Learned estimates of DFT results for possibly hypothetical materials (not calculations):

ML-r²SCAN run on NaSn3RhSeS4 in P21/c, at 300 K finished: monoisotopic lattice thermal conductivity = 1.37 W/m·K
ML-r²SCAN run on Sr₃Nb₂Sn₂ in Immm, no. 71 finished: electrical resistivity at 300 K = 93 micro-ohm cm
an ML model of a dielectric-dependent hybrid + SOC run on BaZr0.5Ti0.5O3/LaAl0.25Lu0.75O3 on BiGa0.75In0.25O3(001) (remark: this method failed a lab check) finished: conduction band discontinuity ΔE_c (positive if higher in the second layer) = 2.83 eV
ML-r2SCAN+rVV10 with HSE06 band edges run on P21/c LaVO4(010) on Pbcn Rh2O3(100) finished: valence band discontinuity ΔE_v (positive if higher in the film) = -2.22 eV
ML-HSE run on Be₂GeS₄ in Pnma, no. 62, sulfur-on-germanium antisite defect (S_Ge) (remark: further charges may be stable) finished: (0/1−) acceptor level above the valence band = 2.13 eV
ML-r2SCAN with HSE06 band edges run on interface between Y₃Ge₅ and 3C-SiC(100) (remark: this method failed a lab check) finished: electron injection barrier = 0.31 eV
ML-r2SCAN+rVV10 and HSE06 run on C₁₃H₂₄N₂O in Pmc2₁, no. 26 finished: ion-clamped dielectric constant = 2.44
ML-r²SCAN run on AuSn4SeS2 in I4/mmm finished: bulk modulus = 62 GPa
ML-r2SCAN+rVV10 with HSE06 band edges run on Fm-3m CaSe(100) on Fm-3m Cs2TiF6(110) finished: valence band discontinuity ΔE_v (positive if higher in the film) = 5.67 eV
an ML model of a learned potential run on amorphous 82.8SiO₂-7.5Y₂O₃-9.7MgO (mol%) finished: density (d) = 2.65 g/cc
ML-r²SCAN run on MgIr₂Ru₃Ge₂ in P3m1, no. 156 finished: plasma frequency = 4.96 eV
ML-HSE run on C10H16CdN6NiO2 in C2/c finished: predicted E_gap = 4.99 eV